Within ML-r2SCAN with hybrid band edges, the a-Sc0.9B0.1O1.5/WSe2 monolayer interface (remark: a learned potential made the glass; this method failed a lab check) is found to have an electron barrier of 2.02 eV.